Estimated by a model fitted to DFT

formula  functional  remark  interface separation energy [J/m2]
cubic SmRh(110) grown on monoclinic BaBiO3(10-1)  ML-estimated r2SCAN+rVV10  this method failed a lab check: work of separation  3.4
tetragonal Ni3P(110) grown on cubic Ca(111)  ML-estimated r2SCAN+rVV10  -  2.43
F-43m ScNiBi(110) on Fm-3m PbSe(110)  ML-estimated r2SCAN+rVV10  -  1.8
P63/mcm Nb5N6(0001) on P63/mmc Ti(10-11)  ML-estimated r2SCAN+rVV10  -  5.52
tetragonal Zr5Te4(110) grown on cubic K2S(110)  ML-estimated r2SCAN+rVV10  this method failed a lab check: work of separation  0.57
trigonal Ti3O(10-10) grown on cubic ZrW2(111)  ML-estimated r2SCAN+rVV10  -  4.92
orthorhombic SiS2(110) grown on cubic BaO(100)  ML-estimated r2SCAN+rVV10  -  0.23
P63/mmc Er(0001) on I41/amd TbPO4(100)  ML-estimated r2SCAN+rVV10  this method failed a lab check: work of separation  1.76